Surrogate-model predictions

Compound; Functional; Remark; Ideal work of separation [J/m2]
Ru(0001) (P63/mmc) on YGe(001) (Cmcm); surrogate r²SCAN+rVV10; -; 3.1
GeTe(100) (Fm-3m) on Mg2NF(001) (I41/amd); surrogate r²SCAN+rVV10; -; 1
I4/mmm In(110) on R-3m YOF(0001); surrogate r²SCAN+rVV10; this method failed a lab check: work of separation; 0.3
TiAl3(001) (I4/mmm) on Gd3BiO3(100) (C2/m); surrogate r²SCAN+rVV10; this method failed a lab check: work of separation; 2.1